# Neural-network predictions

ML-r2SCAN+rVV10 with HSE06 band edges run on BaAl2O4(0001) [P6322] on top of InPO4(001) [Cmcm] finished: valence band step from InPO4 to BaAl2O4 = -0.41 eV
ML-r2SCAN+rVV10 with HSE06 band edges run on SrCl2(111) [Fm-3m] on top of AlTaO4(010) [Pbcn] finished: valence band step from AlTaO4 to SrCl2 = -0.31 eV
ML-r2SCAN+rVV10 with HSE06 band edges run on BaSi2O5(100) [Pnma] on top of Fe3Al2Si3(001) [P-1] finished: valence band step from Fe3Al2Si3 to BaSi2O5 = -4.81 eV
ML-r2SCAN+rVV10 with HSE06 band edges run on Cu2MgSiS4(010) [Pmn21] on top of NaH(100) [Fm-3m] finished: valence band step from NaH to Cu2MgSiS4 = 0.27 eV
ML-r2SCAN+rVV10 with HSE06 band edges run on PrSF(001) [P4/nmm] on top of Ba2NF(10-14) [R-3m] (remark: 4f levels left out) finished: valence band step from Ba2NF to PrSF = -1.84 eV
ML-r2SCAN+rVV10 with HSE06 band edges run on KPrO2(0001) [R-3m] on top of BaTiO3(110) [P4mm], fit 2 (remark: 4f levels left out) finished: valence band step from BaTiO3 to KPrO2 = 2.42 eV
ML-r2SCAN+rVV10 with HSE06 band edges run on Rb2S5(001) [P212121] on top of CaTa4O11(10-12) [P6322] finished: valence band step from CaTa4O11 to Rb2S5 = 1.84 eV
ML-r2SCAN+rVV10 with HSE06 band edges run on Pnma P2O5(100) on F-43m GaAs(110) finished: valence band step from GaAs to P2O5 = -6.26 eV
ML-r2SCAN+rVV10 with HSE06 band edges run on SrTiO3(110) [Pm-3m] on top of AlN(0001)A [P63mc] finished: valence band step from AlN to SrTiO3 = -0.55 eV
ML-r2SCAN+rVV10 with HSE06 band edges run on Ba3As2O8(0001) [R-3m] on top of Sb2Te2Se(0001) [R-3m] finished: valence band step from Sb2Te2Se to Ba3As2O8 = -1.37 eV
ML-r2SCAN+rVV10 with HSE06 band edges run on Si2N2O(110) [Cmc21] on top of La2O3(0001) [P-3m1] finished: valence band step from La2O3 to Si2N2O = 0.48 eV
ML-r2SCAN+rVV10 with HSE06 band edges run on Fd-3m Ca2Ta2O7(110) on P63mc AlN(10-10) finished: valence band step from AlN to Ca2Ta2O7 = 0.24 eV
ML-r2SCAN+rVV10 with HSE06 band edges run on F-43m GaAs(100) on P42/ncm AuI(001) finished: valence band step from AuI to GaAs = 0.96 eV
ML-r2SCAN+rVV10 with HSE06 band edges run on CaPdF6(11-20) [R-3] on top of KF(100) [Fm-3m] finished: valence band step from KF to CaPdF6 = -1.23 eV
ML-r2SCAN+rVV10 with HSE06 band edges run on Pbca HfO2(010) on Pm-3m KHgF3(100) finished: valence band step from KHgF3 to HfO2 = -0.08 eV
ML-r2SCAN+rVV10 with HSE06 band edges run on CdTe(110) [F-43m] on top of LaLuO3(100) [Pnma] finished: valence band step from LaLuO3 to CdTe = 1.76 eV